Rough figures, taken from calculations and perturbed at random

Calculations on the N-on-O substitution immediately neighbouring C substituting for Al in α-Al2O3 with approximate HSE06 (remark: C_Al–N_O(-6) can rearrange into a lower defect; C_Al–N_O(-6) has rearranged away from the named sites; some electrons of C_Al–N_O(-6) may be the host's own; C_Al–N_O(-6) may not be converged; the host may rearrange around C_Al–N_O(-6); the host may rearrange around C_Al(-3)) yield a binding energy for C_Al(-3) + N_O(-1) + 2 e⁻ → C_Al–N_O(-6) of -0.57 eV.
Calculations on the nearest-neighbour configuration of substitutional Ti on the Hf site and the H_i defect in polar orthorhombic HfO2 with approximate HSE06 yield a E_B (neutral) of 2.01 eV.
Calculations on mobile interstitial Si, q = 0 in wurtzite AlN with approximate r2SCAN yield an activation energy for migration (within the (0 0 1) plane) of 0.79 eV.
Calculations on the nearest-neighbour configuration of As on the N sublattice and P on the N sublattice in wurtzite GaN with approximate HSE06 yield a binding energy (positive if they attract) (between neutral defects) of -0.1 eV.
Calculations on a vacancy of S next to interstitial H in bulk 2H-MoS2 with approximate HSE06 yield a binding energy for v_S(-1) + H_i(0) → v_S–H_i(-1) of 2.1 eV.
With approximate r2SCAN, we obtain for phosphorus migration by the vacancy mechanism in GaAs [F-43m] (zinc-blende, on As's site, paired with a vacancy of As, charge -1) an energy barrier for diffusion (excluding formation) (in all three dimensions) of 2.52 eV.
Calculations on a complex of a carbon atom occupying an oxygen site and substitutional calcium on the zirconium sublattice in monoclinic ZrO2 [P21/c] with approximate HSE06 (remark: C_O(+6) may not be converged) yield an energy released by the reaction C_O(+6) + Ca_Zr(-2) → C_O–Ca_Zr(+4) of 3.1 eV.
With approximate HSE06, we obtain for a N atom occupying a C site next to a V_C vacancy in 3C-SiC a binding energy (attraction positive) for N_C(+1) + v_C(+1) → N_C–v_C(+2) of -0.09 eV.
Calculations on N on O's site next to interstitial F in α-quartz SiO2 with approximate HSE06 (remark: N_O–F_i can rearrange into a lower defect) yield a location of ε(+1/0) above the valence band edge of 1.44 eV.
Calculations on Mo_i [+2] in rhombohedral YOF with approximate r2SCAN (remark: In r2SCAN the search met a form with two or more host atoms on other elements' sites, 3.9 eV under the path's top; The program warned of excitonic_instability at the lowest form or on the highest hop, so an electronic state may not be the lowest) yield a migration barrier (within the (0 0 1) plane) of 5.31 eV.
With approximate HSE06, we obtain for a nearest-neighbor pair of substitutional S on the Si sublattice and Bi replacing a Si atom in silicon a binding energy of the pair in charge state 0 of 1.15 eV.
Calculations on C in place of one Si atom in β-Si3N4 with approximate HSE06 (remark: C_Si(-4) can rearrange into a lower defect; some electrons of C_Si(-4) may be the host's own; C_Si(-4) may not be converged) yield an energy of the -2/-4 transition below the conduction band bottom of 0.18 eV.
Calculations on P on Te's site next to a vacancy of Cd in zinc-blende CdTe with approximate HSE06 (remark: P_Te–v_Cd can rearrange into a lower defect) yield an association energy for P_Te(-1) + v_Cd(-1) → P_Te–v_Cd(-2) of -0.08 eV.
Calculations on an extra H atom between lattice sites with a vacancy left by a missing O atom as its nearest neighbour in bixbyite Y2O3 with approximate HSE06 yield a binding energy (attraction positive) for v_O(0) + H_i(-1) → v_O–H_i(-1) of 0.31 eV.
With approximate HSE06, we obtain for a vacant Hf site beside Ta substituting for Hf in Hf0.5Zr0.5O2 in hafnia's polar orthorhombic form, with Hf and Zr in alternate (001) planes (remark: Ta_Hf–v_Hf(-5) may not be converged; v_Hf can rearrange into a lower defect) an energy gain upon Ta_Hf(-1) + v_Hf(-4) → Ta_Hf–v_Hf(-5) of -0.28 eV.
With approximate HSE06, we obtain for N on O's site next to interstitial H in tetragonal rutile SnO2 a ε(+2/+1) − E_V of 0.3 eV.
With approximate HSE06, we obtain for the O vacancy with a vacancy on the O sublattice as its nearest neighbour in beta-Ga2O3 [C2/m] a +2/0 thermodynamic level (from VBM) of 2.9 eV.
With approximate HSE06, we obtain for the 1NN complex of Ga at a site normally held by Zn with the Cu-on-Zn substitution in wurtzite ZnO a stabilization energy of the pair in Cu_Zn(0) + Ga_Zn(+1) → Cu_Zn–Ga_Zn(+1) of 0.25 eV.
Calculations on one H atom in an interstitial position in the first coordination shell of the In monovacancy in bixbyite In2O3 with approximate HSE06 (remark: the host may rearrange around v_In–H_i(+2); the host may rearrange around v_In(+1)) yield a complex binding energy, v_In(+1) + H_i(+1) → v_In–H_i(+2) of 1 eV.
With approximate HSE06, we obtain for the 1NN complex of interstitial F with a single W atom replacing In in InGaZnO4 [P2/m] (an ordered alloy) a +2/+1 level, VBM-referenced of 2.46 eV.
With approximate HSE06, we obtain for one Ti atom in place of a host Hf atom and the N-on-O substitution on neighbouring sites in hafnon, HfSiO4 a location of ε(-2/-3) above the valence band edge of 6.84 eV.
With approximate HSE06, we obtain for a vacancy of As next to a vacancy of In in In0.5Ga0.5As, with In and Ga in alternate (001) planes (the real alloy is mostly random) a transition level above valence band (+1/0) of 0.29 eV.
With approximate HSE06, we obtain for Mg on Cu's site next to N on O's site in cuprite Cu2O (remark: Mg_Cu–N_O(0) has rearranged away from the named sites) a binding energy for all-neutral constituents of 2.22 eV.
Calculations on the Al_Mg-V_Mg complex in MgO [Fm-3m] with approximate HSE06 yield a neutral binding energy of 6.59 eV.
With approximate r2SCAN, we obtain for Pd(i) [0] in GaP (zinc-blende) a migration barrier (in all three dimensions) of 0.18 eV.
Calculations on vacancy-assisted Cl on O sites (with V_O) with charge +3 in TiO2 (anatase) with approximate HSE06 (remark: The r2SCAN search in 96 sites also met a path whose top is at only about 1.5 eV) yield a long-range migration barrier (in all three dimensions) of 2.36 eV.
With approximate r2SCAN, we obtain for the Na interstitial with charge +1 in ZnSe [F-43m] (zinc-blende) a migration barrier (in all three dimensions) of 0.37 eV.
Calculations on Zn migration by the interstitial mechanism in BN [P63/mmc] (hexagonal, charge +2) with approximate r2SCAN yield a rate-limiting migration barrier (within the (0 0 1) plane) of 0.43 eV.